| crystal | space group | case | theory | remark | result |
|---|---|---|---|---|---|
| Fe1 N1 Sr1 | Pnma, No. 62 | neutral V_{N} center, μ_N at the N-rich limit | ML-DFT (r2SCAN) | - | formation enthalpy 3.14 eV |
| Zr3Ga10FeH12Pd16 | I4/mmm | - | ML-DFT (r2SCAN) | - | shear modulus of elasticity 48.0 GPa |
| Co2 Ge14 Pd1 Sb7 | Pm, No. 6 | - | ML-r2SCAN, from the Fermi surface | - | average plasma frequency 2.32 eV |
| Ge1 Ir4 O8 | F-43m, No. 216 | - | ML-DFT (r2SCAN) | - | shear modulus of elasticity 61 GPa |
| Cu5 Ga2 Pt1(010) surface | Pbam, No. 55 | - | ML-DFT (r2SCAN) | - | work function 4.57 eV |
| Ca2KMoO6 | P21/c | - | ML-r2SCAN+U and HSE06 | - | εs 18.7 |
| Sc20Si12P | P2/m | - | ML-DFT (r2SCAN) | - | heat of formation -0.83 eV atom⁻¹ |
| Al1 Ba24 Co7 O40 | I-4m2, No. 119 | - | ML-r2SCAN+U | - | estimated electronic band gap 0.58 eV |
| amorphous As51Sn41W8 oxide | - | - | ML-r2SCAN+rVV10 | a learned potential made the glass | density 5.18 g/cm3 |
| SrPdSn2Si | I4mm | neutral Sr vacancy, Sr-rich | ML-DFT (r2SCAN) | - | formation enthalpy 3.12 eV |
| cubic GaP(110)/fcc Au(111) stack | - | - | ML-r2SCAN+rVV10 | this method failed a lab check | work of interfacial separation 1.39 J m-2 |
| Be6 C1 O12 Si4 | I-43m, No. 217 | - | ML-hybrid DFT (HSE06) | - | estimated electronic band gap 7.52 eV |
| In3RuSr2 | P-3m1 | - | ML-DFT (r2SCAN) | - | bulk resistivity at room temperature 63 micro-ohm cm |
| amorphous SiO₂/HfO₂ with a mixed-oxide dipole layer (75% P, 25% In) | - | - | ML-DFT (r2SCAN) | a learned potential made the glass; this method failed a lab check; the HfO2 is largely crystalline | Vth change -0.386 V |
| Au1 Hg2 Mn3 Rh2(001) surface | Pmm2, No. 25 | - | ML-RPBE | - | RPBE-calculated nitrogen adsorption energy ΔE_N* 1.72 eV |
| stannite Ag₂ZnSnS₄(001) on trigonal SiO₂(10-11), fit 2 | - | - | ML-r2SCAN+rVV10 with HSE06 band edges | - | valence band offset of Ag₂ZnSnS₄ with respect to SiO₂ 3.52 eV |
| Cs1 Sb4 Si1 Ta3 | P6/mmm, No. 191 | - | ML-r2SCAN+rVV10 | - | estimated electronic band gap 0.00 eV |
| 1L-antimonene contacted by Pt(110) | - | - | ML-r2SCAN+rVV10 with HSE06 band edges | this method failed a lab check | barrier height ΦBn 0.96 eV |
| zirconium tungstate | C2/m, No. 12 | W_{Zr} center | ML-r2SCAN+rVV10 with HSE06 band edges | further charges may be stable | (0/1-) acceptor level above the valence band 3.98 eV |
| Al1 P1 Zr2 | R-3m, No. 166 | - | ML-DFT (r2SCAN) | - | heat of formation -0.91 eV atom⁻¹ |
| Cu4 Rb2 S9 Y4(02-21) surface | P3, No. 143 | - | ML-DFT (r2SCAN) | - | γ_surf 0.53 J m-2 |
| monolayer GeS on Ga(010) | - | - | ML-r2SCAN+rVV10 with HSE06 band edges | this method failed a lab check | barrier height ΦBn 1.03 eV |
| 1L-Sb₂Te₃ contacted by Ru(0001) | - | - | ML-r2SCAN+rVV10 with HSE06 band edges | this method failed a lab check | barrier height ΦBn -0.26 eV |
| Ti13W2O32 | C2 | - | ML-DD-r2SCANH with spin-orbit coupling | - | estimated electronic band gap 3.64 eV |
| Zn9In3Mg2 | Immm | - | ML-DFT (r2SCAN) | - | estimated electronic band gap 0.00 eV |
| cubic SrTl(110) on Fe₇Te₁₀(01-12) [R32] | - | - | ML-r2SCAN+rVV10 with HSE06 band edges | this method failed a lab check | barrier height ΦBn 0.53 eV |
| TiN(001) in contact with NbC(110) | - | - | ML-r2SCAN+rVV10 | this method failed a lab check | work of separation (WoS) 2.70 J m-2 |
| F6 Ni1 Po1(01-12) surface | R-3, No. 148 | from the bulk band edges | ML-r2SCAN+U | - | IP 8.53 eV |
| amorphous P41B25Hf23Li11 oxide | - | - | ML-r2SCAN+rVV10 | a learned potential made the glass | density 3.85 g/cm3 |
| C₃₀H₂₄N₄ | P-1, No. 2 | - | ML-DFT (r2SCAN) | - | high-frequency dielectric constant ε∞ (r2SCAN) 3.17 |
| Ga7 N8 Tm1 | Cm, No. 8 | Zr_{Tm} center | ML-r2SCAN with HSE06 band edges | further charges may be stable; 4f levels left out | (0/1-) acceptor level above the valence band 3.49 eV |
| PbHfO₃/CaSnO₃ interface on PbSnO₃(001) | - | - | an ML model of a dielectric-dependent hybrid+SOC | this method failed a lab check | valence band offset of PbHfO₃ with respect to CaSnO₃ 1.47 eV |